Surrogate-model predictions

Crystal	Functional	Remark	Result
fcc Cu (100) on cubic ScPtSb (100)	estimated r2SCAN+rVV10	this method failed a lab check: work of separation	separation work 2.1 J/m2
trigonal Co2AlSi2 (0001) on D03 LaMg3 (111)	estimated r2SCAN+rVV10	-	separation work 3.04 J/m2
cubic AgBr (110) on cubic TiCoSb (110)	estimated r2SCAN+rVV10	-	separation work 1.62 J/m2
cubic YZn (110) on rhombohedral AlF3 (10-14)	estimated r2SCAN+rVV10	this method failed a lab check: work of separation	separation work 1.69 J/m2
cubic PbS (100) on half-Heusler ZrCoBi (100)	estimated r2SCAN+rVV10	-	separation work 1.77 J/m2
tetragonal TiAl3 (001) on cubic SnTe (110)	estimated r2SCAN+rVV10	this method failed a lab check: work of separation	separation work 1.5 J/m2
Ce (001) in contact with YPO4 (100) (zircon type)	estimated r2SCAN+rVV10	this method failed a lab check: a work of adhesion's change between two substrates	ideal work of separation (W_sep) 1.19 J/m2
β-Ta2N (0001) on cubic LaNi2 (111)	estimated r2SCAN+rVV10	-	separation work 3.3 J/m2
R-3m PdCoO2(01-15) on C2/m SrBi2O4(100)	estimated r2SCAN+rVV10	this method failed a lab check: work of separation	separation work 0.84 J/m2
hexagonal MoN (11-20) on trigonal CaI2 (0001)	estimated r2SCAN+rVV10	this method failed a lab check: work of separation	separation work 0.47 J/m2
P4/mmm TaRu(101) on P-3m1 Ta2C(01-11)	estimated r2SCAN+rVV10	-	separation work 4.25 J/m2
P4/mmm MnGa(001) on Fm-3m LiI(100)	estimated r2SCAN+rVV10	this method failed a lab check: work of separation	separation work 0.6 J/m2